# Output of a DFT surrogate for materials that may not exist (not calculations)

Task: estimate the ML-r2SCAN result for Y8TaCoAs6Rh [Pnma].
Answer: resistivity at 300 K 105 μΩ cm

Q: What does ML-PBEsol give for Y6GeAs6Pb2 [#156]?
A: The resistivity at 300 K is 45.7 μΩ cm.

Task: estimate the ML-r2SCAN result for MgScCu3Ni3Sb5 [#139].
Answer: resistivity at 300 K 25.4 μΩ cm

Task: estimate the ML-PBEsol + spin-orbit coupling result for BaPdSn3 [I4mm].
Answer: resistivity at 300 K 20.9 μΩ cm

Q: What does ML-PBEsol give for Ti4SiC3 MAX phase?
A: The resistivity at 300 K is 18.1 μΩ cm.

Task: estimate the ML-r2SCAN result for NiF (nickel fluoride) [#187].
Answer: resistivity at 300 K 22.2 μΩ cm

Task: estimate the ML-r2SCAN result for LaB (lanthanum boride) [#166].
Answer: resistivity at 300 K 52 μΩ cm

Q: What does ML-PBEsol give for TiCoSb2 (titanium cobalt antimonide) [#129]?
A: The resistivity at 300 K is 42.6 μΩ cm.

Q: What does ML-PBEsol give for V14Fe3Sn3Pd2Pt2 [P-4m2]?
A: The resistivity at 300 K is 137 μΩ cm.

Q: What does ML-r2SCAN give for Nb6Hg2Ga2C3 (niobium mercury gallium carbide) [#164]?
A: The resistivity at 300 K is 32.0 μΩ cm.

Q: What does ML-r2SCAN give for Zr5CN4 [R-3m]?
A: The resistivity at 300 K is 17.2 μΩ cm.

Task: estimate the ML-PBEsol + spin-orbit coupling result for Ge2S [#63].
Answer: resistivity at 300 K 47 μΩ cm

Q: What does ML-r2SCAN give for SmPd4Zn5 intermetallic [#123]?
A: The resistivity at 300 K is 15.9 μΩ cm.

Q: What does ML-PBEsol + spin-orbit coupling give for SrIn2 intermetallic [#74]?
A: The resistivity at 300 K is 28.9 μΩ cm.

Task: estimate the ML-r2SCAN result for Ta3Ge2 (tantalum germanide) [#127].
Answer: resistivity at 300 K 67 μΩ cm

Q: What does ML-PBEsol give for IrN2 (iridium nitride) [#205]?
A: The resistivity at 300 K is 18.0 μΩ cm.

Task: estimate the ML-PBEsol result for La3HoTl3GePt [#164].
Answer: resistivity at 300 K 100 μΩ cm

Task: estimate the ML-PBEsol + spin-orbit coupling result for ThSc2B2C [#139].
Answer: resistivity at 300 K 42.3 μΩ cm

Q: What does ML-PBEsol + spin-orbit coupling give for Sc5Ag3Te2Se5 [#71]?
A: The resistivity at 300 K is 65 μΩ cm.

Task: estimate the ML-r2SCAN result for ScNi2Ir [Fm-3m].
Answer: resistivity at 300 K 20.3 μΩ cm

Q: What does ML-PBEsol give for Hf5MnNiC3 [R3m]?
A: The resistivity at 300 K is 59 μΩ cm.

Q: What does ML-PBEsol give for Zn5Ni4 intermetallic [#139]?
A: The resistivity at 300 K is 6.1 μΩ cm.

Q: What does ML-PBEsol + spin-orbit coupling give for YGeRu3W7 [P4/mmm]?
A: The resistivity at 300 K is 41.9 μΩ cm.

Q: What does ML-r2SCAN give for MgCu2Sb (magnesium copper antimonide) [#225]?
A: The resistivity at 300 K is 12.4 μΩ cm.